Machine-learning estimates, not calculations

Fd-3m LaPt2(100) on P63/mmc Ti2GaN(0001) by ML-r²SCAN+rVV10 → separation work 3.8 J/m²
rock-salt HoS (100)/cubic Ca3SnO (110) by ML-r²SCAN+rVV10 (remark: this method failed a lab check: work of separation) → separation work 0.8 J/m²